Estimates for ideal, clean interfaces

{"compound": "tetragonal Gd2BiO2(103)/cubic HoHg(111) interface", "method": "ML-predicted r²SCAN+rVV10", "work of separation [J/m²]": 1.91}